Approximate values: calculated results with some random noise added.

Note that the approximate LDA (VASP, on a learned potential's structure, mesh ang: 32) per-defect segregation energy for the (10-15) ruthenium grain boundary containing a substitutional sulfur impurity at its spacious site is about -1.49 eV.
Within approximate r²SCAN, the per-defect segregation energy for Co Σ5(310) GB + P_i (site 2) + C_Co (loose site) comes to -0.47 eV.
Note on a 3× W Σ5(310) grain-boundary supercell with B inserted interstitially at site 1: per-defect segregation energy with approximate r²SCAN is -4.35 eV.
Our approximate r²SCAN estimate of the per-defect segregation energy for a Σ9(114) tungsten grain boundary with silicon in interstice 1 and carbon in interstice 3 is about -1.49 eV.
For a (20-21) grain boundary in Ru with O at interstitial site 1, C at interstitial site 3 and substitutional F at the expanded site, the per-defect segregation energy expected from approximate r²SCAN (Ansatz, relaxing) is about -1.5 eV.
For the Σ11(113) boundary of molybdenum with C solute in interstice 1, the per-defect segregation energy expected from approximate r²SCAN is -2.8 eV.
For reference, the approximate r²SCAN (Ansatz, on a learned potential's structure, mesh ang: 32) per-defect segregation energy for Cu Σ5(310) GB + O_i (site 1) + S_Cu (loose site) is -1.36 eV.
Note on the Σ11(113) boundary of copper with Si solute in interstice 1: per-defect segregation energy with approximate r²SCAN (Ansatz, relaxing) is about 0.33 eV.
